# Values estimated by a neural network for real and hypothetical materials

crystalline Nb3HfC4 on amorphous Al2O3
functional: ML-DFT-r2SCAN
remark: a learned potential made the glass; this method failed a lab check
effective work function (EWF): 3.99 eV

Sc3Sn on amorphous Al2O3
functional: ML-DFT-r2SCAN
remark: a learned potential made the glass; this method failed a lab check
effective work function (EWF): 3.44 eV

film of Hf3Si on a-ZrO2
functional: ML-DFT-r2SCAN
remark: a learned potential made the glass; this method failed a lab check
effective work function (EWF): 3.72 eV

largely disordered AlCu on amorphous Al2O3 with 4.5 O/nm² between them
functional: ML-DFT-r2SCAN
remark: a learned potential made the glass; this method failed a lab check
effective work function (EWF): 3.92 eV

film of Ta3Ca on a-ZrO2
functional: ML-DFT-r2SCAN
remark: a learned potential made the glass; this method failed a lab check
effective work function (EWF): 3.55 eV

film of Mn3W on a-Al2O3
functional: ML-DFT-r2SCAN
remark: a learned potential made the glass; this method failed a lab check
effective work function (EWF): 4.14 eV

film of crystalline Al3Ga on a-HfO2
functional: ML-DFT-r2SCAN
remark: a learned potential made the glass; this method failed a lab check
effective work function (EWF): 3.55 eV

film of crystalline Cr3Pt on a-Al2O3, with 2 O/nm² at the interface
functional: ML-DFT-r2SCAN
remark: a learned potential made the glass; this method failed a lab check
effective work function (EWF): 4.64 eV

film of Cu on a-SiO2
functional: ML-DFT-r2SCAN
remark: a learned potential made the glass; this method failed a lab check
effective work function (EWF): 4.12 eV

Ti3Mg on amorphous HfO2
functional: ML-DFT-r2SCAN
remark: a learned potential made the glass; this method failed a lab check
effective work function (EWF): 3.39 eV

film of RuAl on a-SiO2
functional: ML-DFT-r2SCAN
remark: a learned potential made the glass; this method failed a lab check
effective work function (EWF): 4.09 eV

film of largely disordered AlHf on a-Al2O3
functional: ML-DFT-r2SCAN
remark: a learned potential made the glass; this method failed a lab check
effective work function (EWF): 3.63 eV